Approximate values from a learned model for possibly hypothetical materials (not simulated directly).

ML-r2SCAN+rVV10 run on magnesium(0001) on a dimolybdenum carbide (111) substrate (remark: this method failed a lab check) finished: work of adhesion (at most twice the metal's surface energy) = 1.3 J/m²